# Learned estimates of DFT results for known or invented materials

LiNi8Si2 in Immm by ML-r²SCAN → enthalpy of formation -0.25 eV atom⁻¹